Properties predicted by machine learning for possibly hypothetical materials.

Within ML-DD-RSH-CAM, a F self-interstitial in GaK3F6 (space group No. 14) (remark: further charges may be stable) is found to have a trap level Et − Ev (0/+1) of 3.2 eV. A La self-interstitial in Y7LaO12 (space group No. 15) was studied in ML-HSE06 (remark: further charges may be stable), where its trap level Et − Ev (0/+1) equals 4.9 eV. Within ML-r2SCAN+rVV10 with HSE06 band edges, Sb-site O in LaSrSbTe (space group No. 160) (remark: further charges may be stable) is found to have a trap level Et − Ev (0/+1) of 0.9 eV. Within ML-r2SCAN+rVV10 with HSE06 band edges, As vacancy in CdInAsS (space group R3m) (remark: further charges may be stable) is found to have a trap level Et − Ev (0/+1) of 0.7 eV. Se-site H in InSiSe3 (space group No. 162) was studied in ML-HSE06 (remark: further charges may be stable), where its trap level Et − Ev (0/+1) equals 1.3 eV. Within ML-r2SCAN with HSE06 band edges, Al-site vanadium in Al2Ag2SeS3 (space group No. 5) (remark: further charges may be stable) is found to have a trap level Et − Ev (0/+1) of 0.8 eV. Fe on Al's site in Al4SnSb2Te (space group P-42m) was studied in ML-r2SCAN with HSE06 band edges (remark: further charges may be stable), where its trap level Et − Ev (0/+1) equals 0.1 eV. Si on the Bi site in SiBi4Se8 (space group No. 216) was studied in ML-DD-RSH-CAM (remark: further charges may be stable), where its trap level Et − Ev (0/+1) equals 0.9 eV. Se-site Cl in fischesserite AuAg3Se2 was studied in ML-HSE06 (remark: further charges may be stable), where its trap level Et − Ev (0/+1) equals 0.9 eV. Zn-site Ni in ordered ZnTe0.75Se0.25 (space group No. 160) was studied in ML-HSE06 (remark: further charges may be stable), where its trap level Et − Ev (0/+1) equals 0.0 eV. Within ML-r2SCAN+rVV10 with HSE06 band edges, a Te self-interstitial in AlAgTe2 (space group No. 115) (remark: further charges may be stable) is found to have a trap level Et − Ev (0/+1) of 0.2 eV. An interstitial H atom in Cd4TeSeS2 (space group No. 121) was studied in ML-HSE06 (remark: further charges may be stable), where its trap level Et − Ev (0/+1) equals 1.6 eV. Sn-site vanadium in SnSe2 (space group No. 164) was studied in ML-r2SCAN+rVV10 with HSE06 band edges (remark: further charges may be stable), where its trap level Et − Ev (0/+1) equals 0.4 eV. Ca-site La in CaSr2O3 (space group No. 164) was studied in ML-HSE06 (remark: further charges may be stable), where its trap level Et − Ev (0/+1) equals 4.9 eV. Within ML-HSE06, In on the P site in Al8In3TlP12 (space group No. 1) (remark: further charges may be stable) is found to have a trap level Et − Ev (0/+1) of 1.1 eV. N on O's site in LiVO2(OH)2 (space group I-42d) was studied in ML-HSE06 (remark: further charges may be stable), where its trap level Et − Ev (0/+1) equals 1.8 eV. Ti on the Ga site in TiGaAgTe4 (space group No. 82) was studied in ML-HSE06 (remark: further charges may be stable), where its trap level Et − Ev (0/+1) equals 0.3 eV. Ag-site Sr in AlGaAg2O4 (space group No. 164) was studied in ML-r2SCAN with HSE06 band edges (remark: further charges may be stable), where its trap level Et − Ev (0/+1) equals 2.4 eV. Within ML-HSE06, a vacant Te site in Bi24Sr8Te9Se35 (space group No. 160) (remark: further charges may be stable) is found to have a trap level Et − Ev (0/+1) of 0.9 eV. S-site Cl in ScYAsPS8 (space group No. 160) was studied in ML-r2SCAN with HSE06 band edges (remark: further charges may be stable), where its trap level Et − Ev (0/+1) equals 1.4 eV. Within ML-r2SCAN with HSE06 band edges, interstitial H in W2Mo3O12 (space group Pbcn) (remark: further charges may be stable) is found to have a trap level Et − Ev (0/+1) of 1.1 eV. Within ML-r2SCAN with HSE06 band edges, Se vacancy in SnGeTeSe (space group Cm) (remark: further charges may be stable) is found to have a trap level Et − Ev (0/+1) of 0.1 eV. Sn on Bi's site in BiOF (space group R-3m) was studied in ML-r2SCAN with HSE06 band edges (remark: further charges may be stable), where its trap level Et − Ev (0/+1) equals 2.3 eV. As on the Dy site in xenotime-type DyAsO4 was studied in ML-r2SCAN with HSE06 band edges (remark: further charges may be stable; 4f levels left out), where its trap level Et − Ev (0/+1) equals 1.0 eV.